Learned estimates of DFT results (not first-principles results):

orthorhombic SrSn$_{2}$Se$_{3}$ (Immm, No. 71) | ML-r2SCAN+rVV10 | effective electron mass in the c direction: 0.76 mₑ
triclinic Ag$_{2}$As$_{2}$Se$_{3}$S (P$\bar{1}$, No. 2) | ML-r2SCAN+rVV10 | effective electron mass in the c direction: 0.67 mₑ
triclinic C$_{16}$H$_{28}$N$_{2}$O$_{5}$ (P1, No. 1) | ML-r2SCAN+rVV10 | effective electron mass in the c direction: 7.4 mₑ
monoclinic Zn$_{2}$PdPuO$_{6}$ (C2/m, No. 12) | ML-r2SCAN | effective electron mass in the c direction: 2.25 mₑ
triclinic Ba$_{4}$HfN$_{4}$ (P$\bar{1}$, No. 2) | ML-r2SCAN | effective electron mass in the c direction: 0.72 mₑ
tetragonal CuHg$_{2}$InS$_{4}$ (I$\bar{4}$2m, No. 121) | ML-r2SCAN | effective electron mass in the c direction: 0.063 mₑ
tetragonal Ga$_{12}$Hg$_{2}$Ge$_{3}$Sb$_{6}$As$_{4}$S$_{11}$ (I$\bar{4}$2m, No. 121) | ML-r2SCAN+rVV10 | effective electron mass in the c direction: 0.169 mₑ
tetragonal NiFeAlO$_{4}$ (P4$_{1}$22, No. 91) | ML-r2SCAN+U | effective electron mass in the c direction: 13.5 mₑ
orthorhombic CsErZnTe$_{3}$ (Cmcm, No. 63) | ML-r2SCAN+rVV10 | effective electron mass in the c direction: 1.04 mₑ
triclinic KCuMn$_{2}$O$_{8}$ (P1, No. 1) | ML-r2SCAN | effective electron mass in the c direction: 9.3 mₑ
tetragonal hafnium carbodiimide (P4$_{2}$/mnm, No. 136) | ML-r2SCAN | effective electron mass in the c direction: 0.91 mₑ
RbCoS (Pnma) | ML-r2SCAN+rVV10 | effective electron mass in the c direction: 2.9 mₑ
triclinic K$_{2}$Cu$_{2}$HfS$_{4}$ (P1, No. 1) | ML-r2SCAN | effective electron mass in the c direction: 0.81 mₑ
trigonal Zn$_{3}$ZrO$_{2}$F$_{6}$ (P$\bar{3}$m1, No. 164) | ML-r2SCAN | effective electron mass in the c direction: 0.59 mₑ
BaCu2CeS4 (I222) | ML-r2SCAN | effective electron mass in the c direction: 25.2 mₑ
orthorhombic Rb$_{5}$PSe$_{4}$Br$_{2}$ (Amm2, No. 38) | ML-r2SCAN+rVV10 | effective electron mass in the c direction: 0.91 mₑ
orthorhombic BaYTiO$_{4}$ (Pnma, No. 62) | ML-r2SCAN+U | effective electron mass in the c direction: 1.64 mₑ
orthorhombic MgHf$_{2}$WO$_{8}$ (Cmmm, No. 65) | ML-r2SCAN | effective electron mass in the c direction: 1.05 mₑ
orthorhombic metaboric acid (P2$_{1}$2$_{1}$2$_{1}$, No. 19) | ML-r2SCAN | effective electron mass in the c direction: 0.57 mₑ
monoclinic Fr$_{2}$CsZnH$_{5}$ (P2$_{1}$, No. 4) | ML-r2SCAN | effective electron mass in the c direction: 0.62 mₑ
trigonal lithium magnesium orthosilicate (P3$_{1}$21, No. 152) | ML-r2SCAN | effective electron mass in the c direction: 0.54 mₑ
hexagonal BaAs$_{2}$O$_{6}$ (P6$_{3}$/mcm, No. 193) | ML-r2SCAN | effective electron mass in the c direction: 0.56 mₑ
FrYSe2 (P63/mmc) | ML-r2SCAN+rVV10 | effective electron mass in the c direction: 0.53 mₑ
triclinic Ca$_{2}$PuSc$_{3}$Mn$_{4}$W$_{3}$O$_{24}$ (P$\bar{1}$, No. 2) | ML-r2SCAN+U | effective electron mass in the c direction: 4.5 mₑ